Estimated by a model fitted to DFT

- film of Na(100) on SrZn2As2(10-11): estimated r²SCAN+rVV10 (remark: this method failed a lab check: work of separation) interfacial work of separation 0.53 J/m²
- film of BiOI(001) on Nd2O2S(0001): estimated r²SCAN+rVV10 interfacial work of separation 0.32 J/m²
- film of LaMg2(111) on Cr(111): estimated r²SCAN+rVV10 interfacial work of separation 2.33 J/m²
- Ti-ended Ti3AlC2(0001)/NiAl(110) interface: estimated r²SCAN+rVV10 (remark: this method has passed no lab check, and failed one on pairs that react) interfacial work of separation 4.08 J/m²
- film of Pd3Te2(010) on LiCl(100): estimated r²SCAN+rVV10 (remark: this method failed a lab check: work of separation) interfacial work of separation 0.39 J/m²
- film of NbAu2(10-11) on Hf2Ge(211): estimated r²SCAN+rVV10 interfacial work of separation 3.64 J/m²
- film of LuRh2(111) on YNi2(111): estimated r²SCAN+rVV10 interfacial work of separation 4.81 J/m²
- film of cubic TaN(100) on Ba3V2O8(01-12): estimated r²SCAN+rVV10 (remark: this method failed a lab check: work of separation) interfacial work of separation 1.16 J/m²
- film of Ru(10-10) on BaAl2Te4(100): estimated r²SCAN+rVV10 (remark: this method failed a lab check: work of separation) interfacial work of separation 2.13 J/m²
- I-42m Cu2CdSiTe4(110) on Pm-3m BaZrO3(110): estimated r²SCAN+rVV10 interfacial work of separation 0.82 J/m²
- R-3 Pd20Te7(11-20) on P-3m1 TiTe2(0001): estimated r²SCAN+rVV10 interfacial work of separation 0.92 J/m²
- film of ThN(111) on ZrMo2O8(20-1): estimated r²SCAN+rVV10 (remark: this method failed a lab check: work of separation) interfacial work of separation 4.36 J/m²
- film of cubic ZnS(110) on CoSb3(110): estimated r²SCAN+rVV10 interfacial work of separation 0.7 J/m²
- P42/mnm CrO2(100) on R-3m NaInSe2(10-14): estimated r²SCAN+rVV10 (remark: this method failed a lab check: work of separation) interfacial work of separation 0.54 J/m²
- BeAl2O4(101)/CoAl(110) interface: estimated r²SCAN+rVV10 (remark: this method failed a lab check: a work of adhesion's change between two substrates) interfacial work of separation 1.43 J/m²
- film of Ta(110) on Mo5Si3(100): estimated r²SCAN+rVV10 interfacial work of separation 4.75 J/m²
- rutile-type TiO2(101)/Li(110) interface: estimated r²SCAN+rVV10 (remark: this method failed a lab check: a work of adhesion's change between two substrates) interfacial work of separation 2.07 J/m²
- P6/mmm ScB2(10-11) on I4/mmm Na2HgO2(110): estimated r²SCAN+rVV10 (remark: this method failed a lab check: work of separation) interfacial work of separation 3.56 J/m²
- P41212 TeO2(110) on P-3m1 Ag2BaS2(0001): estimated r²SCAN+rVV10 interfacial work of separation 0.57 J/m²
- film of CoSn2(110) on BaI2(001): estimated r²SCAN+rVV10 (remark: this method failed a lab check: work of separation) interfacial work of separation 0.51 J/m²
- Pm-3m LaB6(111) on Pm-3m BaSnO3(100): estimated r²SCAN+rVV10 (remark: this method failed a lab check: work of separation) interfacial work of separation 1.74 J/m²
- I-42m Cu2WS4(001) on I-4 Cu2ZnSnS4(100): estimated r²SCAN+rVV10 interfacial work of separation 0.23 J/m²
- film of HfGe2(021) on Si3Ge(210) [diamond structure (310)]: estimated r²SCAN+rVV10 (remark: this method failed a lab check: work of separation) interfacial work of separation 1.81 J/m²
- film of AgI(100) on Cu2CdSnS4(001): estimated r²SCAN+rVV10 interfacial work of separation 0.4 J/m²
- film of Bi2Te2Se(0001) on Sr2GeSe4(100): estimated r²SCAN+rVV10 interfacial work of separation 0.29 J/m²
- film of NbGa3(101) on Ni(111): estimated r²SCAN+rVV10 interfacial work of separation 3.59 J/m²
- film of Cu(100) on Zn2V2O7(111): estimated r²SCAN+rVV10 (remark: this method failed a lab check: work of separation) interfacial work of separation 1.1 J/m²
- C54-type TiSi2(111)/Ta(110) interface: estimated r²SCAN+rVV10 (remark: this method has passed no lab check, and failed one on pairs that react) interfacial work of separation 4.04 J/m²
- film of Zr2Si(001) on NbC(100): estimated r²SCAN+rVV10 interfacial work of separation 3.18 J/m²
- film of InBi(001) on TaAs(001): estimated r²SCAN+rVV10 interfacial work of separation 1.77 J/m²
- P63/mmc Zn(0001) on Pnma GeSe(001): estimated r²SCAN+rVV10 (remark: this method failed a lab check: work of separation) interfacial work of separation 0.54 J/m²
- film of NbAu2(10-10) on Ir2P(110): estimated r²SCAN+rVV10 interfacial work of separation 4.43 J/m²